Approximate values from a learned model (not calculations)

formula; symmetry; system; functional; remark; result
Ca₃Fe₃Sb₃TeO₁₈; C2/c; (100) face; ML-r²SCAN; -; E_vac − E_VBM 5.10 eV
Sr₈As₅S; I4̄; -; ML-r²SCAN; -; compression modulus 40.7 GPa
AgHg2GaSe4; I-42m; -; ML-r²SCAN; -; Tr(κL)/3 of the isotopically pure material at 300 K (BTE, r2SCAN functional) 0.42 W m⁻¹ K⁻¹
Mg₁₄Al₂Ag₃Ir₇O₃₂; C222; -; ML-r2SCAN, quasi-harmonic to first order; -; mean linear thermal expansion coefficient at 300 K from r2SCAN 6.8 ×10⁻⁶ K⁻¹
Sr₀.₅Ba₀.₅TiO₃/KNb₀.₂₅Ta₀.₇₅O₃ heterojunction on a (001) K₀.₅Na₀.₅NbO₃ substrate; -; -; an ML model of a dielectric-dependent hybrid with spin–orbit coupling; this method failed a lab check; valence-band offset (Ba₀.₅Sr₀.₅TiO₃ minus KTa₀.₇₅Nb₀.₂₅O₃) 0.41 eV
Fr₂NaCoCl₆; Immm; interstitial sodium (Naᵢ) diffusion, ion charge: 1, path: the easiest; ML-r2SCAN+U+rVV10 on a learned potential's paths; -; migration energy ΔEm 0.42 eV
Ta4HgBi2; I4/mmm; -; ML-r²SCAN; -; free-carrier plasma frequency 3.70 eV
amorphous Zn0.9Sc0.1O1.05 on InP; -; -; ML-r2SCAN with hybrid band edges; "a learned potential made the glass; this method failed a lab check"; electron injection barrier 0.29 eV
SnHPaSe4; P21/c; (011) surface; ML-r2SCAN+rVV10; -; E_vac − E_VBM 5.55 eV
Sn₀.₀₆₂₅Ge₀.₉₃₇₅/Ge₀.₄₆₈₇₅Si₀.₅₃₁₂₅ heterojunction on a (110) Si substrate; -; -; ML-HSE06 with spin–orbit coupling; this method failed a lab check; valence-band offset (Ge₀.₉₃₇₅Sn₀.₀₆₂₅ minus Si₀.₅₃₁₂₅Ge₀.₄₆₈₇₅) 0.74 eV
Ta₂O₃(TeO₃)₂; P2₁/c; -; ML-r²SCAN; -; hole eff. mass 4.5 m_e
alpha-NaVO₂; -; -; ML-r2SCAN+U and HSE06; -; electronic contribution to the dielectric constant 4.02